Surrogate-model predictions

compound & space group & system & functional & remark & result \\
\hline
HfO2 & Pca21 & Re on Hf's site next to interstitial vanadium (V, which isn't a vacancy) & ML-predicted DFT-HSE06 & shallow levels aren't counted & transition level ε(4+/3+) measured from the VBM 2.4 eV \\
α-Al2O3 & - & Be on Al's site next to La on Al's site & estimated HSE06 & shallow levels aren't counted & transition level above valence band (+1/0) 1.2 eV \\